These calculated values have been blurred a little, so none is exact

Within approximate hybrid DFT (HSE06), an Al–Si defect pair (Al_B–Si_B) in hexagonal BN is found to have a binding energy (positive if they attract) (Fermi level at mid-gap) of 0.27 eV.
Within approximate hybrid DFT (HSE06), a Si–H defect pair (Si_Al–H_i) in sapphire (Al2O3) is found to have a binding energy (positive if they attract) (Si_Al(+1) + H_i(-1) → Si_Al–H_i(0)) of 0.58 eV.
Within approximate hybrid DFT (HSE06), a Mg–Zn defect pair (Mg_Ga–Zn_Ga) in wurtzite GaN is found to have a binding energy (positive if they attract) (Fermi level at the valence band's top) of 0.07 eV.
Within approximate hybrid DFT (HSE06), an aluminum–nitrogen divacancy (V_Al–V_N) in w-AlN (remark: v_Al can rearrange into a lower defect) is found to have a binding energy (positive if they attract) (Fermi level at the valence band's top) of 1.4 eV.
A nitrogen–silicon divacancy (V_N–V_Si) in β-Si3N4 (space group P63/m) was studied in approximate hybrid DFT (HSE06) (remark: v_Si can rearrange into a lower defect), where its binding energy (positive if they attract) (Fermi level at the valence band's top) equals 3.21 eV.
Within approximate hybrid DFT (HSE06), Ti migration by the interstitial mechanism in ZnS (space group F-43m) (zinc-blende, charge +1, unpaired electrons: 3) (remark: If the spin changes on the way, to 1 unpaired electrons, the barrier in r2SCAN could be as low as 1.22 eV; If the spin changes on the way, to 1 unpaired electrons, the barrier in HSE06 could be as low as 1.34 eV) is found to have a migration barrier (in all three dimensions) of 1.8 eV.
He interstitial migration in NiSi (space group Pnma) (orthorhombic) was studied in approximate DFT (r2SCAN), where its migration barrier (along [0 1 0]) equals 0.84 eV.
Mg on C's site next to Si on C's site in C (space group Fd-3m) was studied in approximate hybrid DFT (HSE06), where its transition level above valence band (+1/0) equals 0.16 eV.
An As–F defect pair (As_Si–F_O) in alpha-quartz SiO2 was studied in approximate hybrid DFT (HSE06), where its binding energy (positive if they attract) (As_Si(-1) + F_O(+1) → As_Si–F_O(0)) equals 3.94 eV.
An As–vacancy defect pair (As_Si–V_Ge) in zinc-blende Si0.5Ge0.5 (space group F-43m) (compositionally ordered alloy) was studied in approximate hybrid DFT (HSE06) (remark: As_Si–v_Ge(-2) can rearrange into a lower defect; As_Si–v_Ge(-3) can rearrange into a lower defect; at or just beyond a band edge in HSE06), where its transition level below conduction band (-2/-3) equals 0.36 eV.
Diffusion of O-site Cl via O vacancies in GeO2 (space group P42/mnm) (rutile, q = +1) was studied in approximate hybrid DFT (HSE06), where its migration barrier (in all three dimensions) equals 4.26 eV.
F on O's site next to Ge on In's site in bixbyite In2O3 (space group Ia-3) was studied in approximate hybrid DFT (HSE06), where its binding energy (positive if they attract) (F_O(+1) + Ge_In(+1) → F_O–Ge_In(+2)) equals -0.01 eV.